These calculated values have been blurred a little, so none is exact

[approximate HSE06 hybrid DFT] 2H-WSe2 in P63/mmc, No. 194, phosphorus–oxygen defect pair (P_Se–O_Se): pairing energy (positive = bound) for Fermi level at the valence band maximum = 0.02 eV